Estimates, from a fitted model

Using AgBr<sub>4.82</sub>Cs<sub>2</sub>I<sub>1.18</sub>La? Its ML-estimated E_g^dir is 5.8 eV.
Using Nb<sub>4</sub>Ag<sub>2</sub>S<sub>11</sub> (niobium silver sulfide)? Its ML-estimated E_g^dir is 0.61 eV.